Estimated by a model fitted to DFT

crystal	theory	work of separation W_sep [J/m²]
hexagonal Na3P(10-10) covered by orthorhombic CsS(010)	estimated r2SCAN+rVV10	0.34